# Approximate values from a learned model for materials that may not exist

ML-r2SCAN+rVV10 predicts that a neutral Hg vacancy in Cu2HgGeTe3S (space group Cm) (Hg-rich) has a formation energy E_f of 0.61 eV.

ML-r2SCAN meta-GGA predicts that a neutral vanadium-site vacancy in Sc5Nb2V3Ge5 (space group No. 139) (vanadium chemical potential at its upper limit) has a formation energy E_f of 1.57 eV.

ML-r2SCAN meta-GGA gives a neutral titanium-site vacancy in Ti7CN8 (space group No. 225) (titanium chemical potential at its upper limit) a formation energy E_f of 6.68 eV.

ML-r2SCAN meta-GGA predicts that a neutral titanium-site vacancy in Ti2MoPd (space group No. 123) (titanium chemical potential at its upper limit) has a formation energy E_f of 3.12 eV.

ML-r2SCAN meta-GGA gives a neutral tellurium-site vacancy in Sr5Ca3Te8 (space group No. 166) (tellurium chemical potential at its upper limit) a formation energy E_f of 4.62 eV.

ML-r2SCAN meta-GGA gives a neutral selenium-site vacancy in Cu2RaSiSe4 (space group No. 2) (selenium chemical potential at its upper limit) a formation energy E_f of 2.45 eV.

ML-r2SCAN+rVV10 predicts that a neutral La vacancy in K3La2YTe6 (space group C2/m) (La-rich) has a formation energy E_f of 7.80 eV.

ML-r2SCAN+rVV10 predicts that a neutral S vacancy in Sc4GeS2 (space group Cmcm) (S-rich) has a formation energy E_f of 4.93 eV.

ML-r2SCAN meta-GGA gives a neutral lanthanum-site vacancy in La2Cr3Pd (space group No. 166) (lanthanum chemical potential at its upper limit) a formation energy E_f of 1.92 eV.

ML-r2SCAN meta-GGA gives a neutral Se vacancy in Zn4OSe3 (space group P-43m) (Se-rich) a formation energy E_f of 3.03 eV.

ML-r2SCAN+U predicts that a neutral copper-site vacancy in ZnCu2O4 (space group No. 63) (copper chemical potential at its upper limit) has a formation energy E_f of 3.94 eV.

ML-r2SCAN+rVV10 predicts that a neutral selenium-site vacancy in WMoSe4 (space group No. 187) (selenium chemical potential at its upper limit) has a formation energy E_f of 3.11 eV.

ML-r2SCAN meta-GGA predicts that a neutral lanthanum-site vacancy in LaCr2Au20 (space group No. 227) (lanthanum chemical potential at its upper limit) has a formation energy E_f of 4.32 eV.

ML-r2SCAN meta-GGA gives a neutral silver-site vacancy in SrCu4Ag (space group No. 65) (silver chemical potential at its upper limit) a formation energy E_f of 0.91 eV.

ML-r2SCAN meta-GGA predicts that a neutral nitrogen-site vacancy in Be2Si6As4N6O15 (space group No. 9) (nitrogen chemical potential at its upper limit) has a formation energy E_f of 3.16 eV.

ML-r2SCAN meta-GGA predicts that a neutral N vacancy in Mg8Cr3FeN2 (space group I41/amd) (N-rich) has a formation energy E_f of 3.19 eV.

ML-r2SCAN meta-GGA gives a neutral ruthenium-site vacancy in DyRuSi2 (space group No. 71) (ruthenium chemical potential at its upper limit) a formation energy E_f of 2.72 eV.

ML-r2SCAN+rVV10 gives a neutral silver-site vacancy in AgZn2InTe4 (space group No. 121) (silver chemical potential at its upper limit) a formation energy E_f of 0.60 eV.

ML-r2SCAN meta-GGA gives a neutral boron-site vacancy in Rh8Ba5B4 (space group No. 65) (boron chemical potential at its upper limit) a formation energy E_f of 1.86 eV.

ML-r2SCAN meta-GGA gives a neutral Hf vacancy in AcHf2N3 (space group P63/mmc) (Hf-rich) a formation energy E_f of 3.05 eV.

ML-r2SCAN meta-GGA gives a neutral oxygen-site vacancy in RbWO3 (space group No. 204) (oxygen chemical potential at its upper limit) a formation energy E_f of 6.10 eV.

ML-r2SCAN meta-GGA predicts that a neutral palladium-site vacancy in NiPd3 (space group No. 123) (palladium chemical potential at its upper limit) has a formation energy E_f of 1.27 eV.

ML-r2SCAN meta-GGA predicts that a neutral tin-site vacancy in MgAg3Sn2 (space group No. 63) (tin chemical potential at its upper limit) has a formation energy E_f of 0.75 eV.

ML-r2SCAN+rVV10 gives a neutral selenium-site vacancy in Ca7Mg4As4Se5 (space group No. 166) (selenium chemical potential at its upper limit) a formation energy E_f of 5.36 eV.

ML-r2SCAN meta-GGA predicts that a neutral germanium-site vacancy in ZrGe7 (space group No. 51) (germanium chemical potential at its upper limit) has a formation energy E_f of 1.42 eV.

ML-r2SCAN meta-GGA predicts that a neutral copper-site vacancy in Cu2ZnK2S5 (space group No. 8) (copper chemical potential at its upper limit) has a formation energy E_f of 0.98 eV.

ML-r2SCAN meta-GGA gives a neutral iodine-site vacancy in Li4Al3Ge3S12I (space group No. 218) (iodine chemical potential at its upper limit) a formation energy E_f of 2.90 eV.

ML-r2SCAN meta-GGA gives a neutral lithium-site vacancy in LiMg2GaSe4 (space group No. 121) (lithium chemical potential at its upper limit) a formation energy E_f of 3.66 eV.

ML-r2SCAN+rVV10 gives a neutral tellurium-site vacancy in MgZn7Te8 (space group No. 5) (tellurium chemical potential at its upper limit) a formation energy E_f of 3.51 eV.

ML-r2SCAN meta-GGA predicts that a neutral lithium-site vacancy in LiP3 (space group No. 12) (lithium chemical potential at its upper limit) has a formation energy E_f of 2.44 eV.

ML-r2SCAN+rVV10 predicts that a neutral Ag vacancy in Ag2HgSnTe4 (space group I-42m) (Ag-rich) has a formation energy E_f of 0.29 eV.

ML-r2SCAN meta-GGA gives a neutral oxygen-site vacancy in BaZnTi2O6 (space group No. 146) (oxygen chemical potential at its upper limit) a formation energy E_f of 5.25 eV.